Machine-learning estimates, not calculations

{"formula": "hexagonal LiPd (10-11) deposited on rhombohedral ScAlCO (01-12)", "xc": "estimated r²SCAN+rVV10", "remark": "this method failed a lab check: work of separation", "ideal work of separation [J m-2]": 1.55}
{"formula": "orthorhombic VB (010) deposited on hexagonal LiO (11-20)", "xc": "estimated r²SCAN+rVV10", "remark": "this method failed a lab check: work of separation", "ideal work of separation [J m-2]": 6.15}
{"formula": "orthorhombic CoB (210) deposited on fcc Al (100)", "xc": "estimated r²SCAN+rVV10", "ideal work of separation [J m-2]": 3.38}
{"formula": "bcc Nb (100) deposited on cubic Ca3SnO (100)", "xc": "estimated r²SCAN+rVV10", "remark": "this method failed a lab check: work of separation", "ideal work of separation [J m-2]": 1.53}